Properties predicted by machine learning for real and hypothetical materials (not first-principles results):

Compound & Symmetry & Case & Method & Remark & Result \\
\hline
(201)-oriented Cu₂PbSm₂ surface & #127 & - & ML-RPBE & - & OH adsorption energy using the revised PBE functional of Hammer, Hansen and Nørskov -1.66 eV \\
orthorhombic HfS (hafnium monosulfide) & #60 & - & ML-r²SCAN+D4 & - & rigidity modulus 91 GPa \\
trigonal CrN$_{2}$Ti & #164 & (0001) face & ML-r²SCAN & - & surface energy γ 2.68 J/m² \\
LiI(100)/NbRuSb(100) junction & - & - & ML-r²SCAN+rVV10 & this method failed a lab check & work of separation W$_{sep}$ 0.93 J/m² \\
Al$_{0.56}$La$_{0.44}$O$_{0.91}$N$_{0.39}$ glass & - & - & ML-r²SCAN+rVV10 & a learned potential made the glass & density (d) 4.86 g/cm³ \\
Mg$_{0.65}$Si$_{0.35}$O$_{0.66}$N$_{0.46}$ glass & - & - & ML-r²SCAN+rVV10 & a learned potential made the glass & formation energy per atom (E$_{form}$) -2.18 eV atom⁻¹ \\
monoclinic CsGaS$_{2}$ & #15 & (11$\bar{3}$) face & ML-r²SCAN & - & surface energy γ 0.17 J/m² \\
amorphous Zr57Ti23Ba20 oxide & - & - & ML-r²SCAN+rVV10 & a learned potential made the glass & Young modulus 99 GPa \\
triclinic NaO$_{10}$Tl$_{7}$U$_{2}$ & #1 & - & ML-HSE06, on the structure from r²SCAN+U & - & electronic part of the relative permittivity (ε$_{el}$) 5.24 \\
tetragonal AuRh$_{3}$Y$_{4}$ & #123 & (115) face & ML-r²SCAN & - & surface energy γ 1.24 J/m² \\
tetragonal BaTi$_{3}$Zn$_{2}$ & #99 & - & ML-GGA-PBEsol & - & heat of formation -0.01 eV atom⁻¹ \\
P21/c La2SiO5(100) on Fd-3m Ge(111) & - & - & ML-r²SCAN+rVV10 with HSE06 band edges & - & VBO (La$_{2}$SiO$_{5}$ relative to Ge) -3.51 eV \\
triclinic C$_{24}$H$_{26}$N$_{8}$ & #2 & H and C on each other's sites, charge: 0 & ML-r²SCAN & - & swap energy ΔE$_{swap}$ for two nearby atoms 0.72 eV \\
triclinic C$_{8}$H$_{6}$VO$_{4}$ & #2 & - & ML-r²SCAN+rVV10 & - & predicted VBM–CBM gap 1.69 eV \\
Ba2Zn2Ga3 & C2/m & - & ML-r²SCAN & - & rigidity modulus 20.8 GPa \\
trigonal As$_{2}$Be$_{2}$Sr & #164 & native Be interstitial & ML-DD-RSH-CAM & further charges may be stable & charge-state transition level (0/+1) referenced to the VBM 0.98 eV \\